These calculated values have been blurred a little, so none is exact

## 3C-carborundum, N replacing C next to a Si vacancy
approximate HSE06 results
remark: v_Si can rearrange into a lower defect
complex binding energy (energy cost of separating the pair) for N_C• + V_Si× → (N_C-V_Si)•: 0.37 eV

## InGaZnO4 (P2/m), Hf on In's site next to interstitial O, an ordered alloy
approximate HSE06 results
complex binding energy (energy cost of separating the pair) for Hf_In• + Oᵢ× → (Hf_In-Oᵢ)•: 0.39 eV

## HfO2 (Pca21), Mg on Hf's site next to Ta on Hf's site
approximate HSE06 results
complex binding energy (energy cost of separating the pair) for Mg_Hf′′ + Ta_Hf• → (Mg_Hf-Ta_Hf)′: 0.33 eV

## hafnium zirconate (HfZrO₄) (No. 7), Si replacing Hf next to an O vacancy, modeled as an ordered alloy
approximate HSE06 results
complex binding energy (energy cost of separating the pair) for Si_Hf× + V_O× → (Si_Hf-V_O)×: 0.74 eV

## wurtzite gallium(III) nitride, Cd replacing Ga next to S replacing N
approximate HSE06 results
complex binding energy (energy cost of separating the pair) for Cd_Ga′ + S_N• → (Cd_Ga-S_N)×: 0.74 eV

## α-quartz germanium oxide (No. 152), Y replacing Ge next to the H interstitial
approximate HSE06 results
remark: the host may rearrange around Y_Ge–H_i(+2); Y_Ge can rearrange into a lower defect; the host may rearrange around Y_Ge(+1)
complex binding energy (energy cost of separating the pair) for Y_Ge• + Hᵢ• → (Y_Ge-Hᵢ)••: 0.54 eV

## monoclinic ZrO2 (P21/c), Mg on Zr's site next to Sr on Zr's site
approximate HSE06 results
complex binding energy (energy cost of separating the pair) for EF = Ev + Eg/2: -0.36 eV

## rhombohedral lanthanum aluminum oxide (No. 167), N replacing O next to an O vacancy
approximate HSE06 results
complex binding energy (energy cost of separating the pair) for n-type limit, EF = Ec: 0.03 eV

## molybdenite (molybdenum(IV) sulfide) (No. 194), N replacing S next to Ta replacing Mo
approximate HSE06 results
complex binding energy (energy cost of separating the pair) for EF = Ev + Eg/2: -0.33 eV

## B1 magnesia, N replacing O next to a Mg vacancy
approximate HSE06 results
remark: N_O–v_Mg can rearrange into a lower defect
complex binding energy (energy cost of separating the pair) for N_O′ + V_Mg′′ → (N_O-V_Mg)′′′: -1.72 eV

## hexagonal La2O3 (P-3m1), Y on La's site next to a vacancy of O
approximate HSE06 results
complex binding energy (energy cost of separating the pair) for Y_La× + V_O× → (Y_La-V_O)×: 0.24 eV

## calcium difluoride (CaF₂) (No. 225), O replacing F next to interstitial F
approximate HSE06 results
complex binding energy (energy cost of separating the pair) for neutral pair from neutral constituents: 2.38 eV

## beta-Si3N4 (P63/m), Ge on Si's site next to Hf on Si's site
approximate HSE06 results
complex binding energy (energy cost of separating the pair) for neutral pair from neutral constituents: -0.12 eV

## h-boron nitride (No. 194), C replacing N next to the H interstitial
approximate HSE06 results
remark: C_N–H_i(-2) is lower with its parts further apart
complex binding energy (energy cost of separating the pair) for C_N′ + Hᵢ′ → (C_N-Hᵢ)′′: -0.63 eV

## wurtzite aluminium nitride (No. 186), Si replacing Al next to Zn replacing Al
approximate HSE06 results
complex binding energy (energy cost of separating the pair) for Si_Al• + Zn_Al× → (Si_Al-Zn_Al)•: 0 eV

## theta-aluminium oxide, N replacing O next to Si replacing Al
approximate HSE06 results
complex binding energy (energy cost of separating the pair) for neutral pair from neutral constituents: 4.78 eV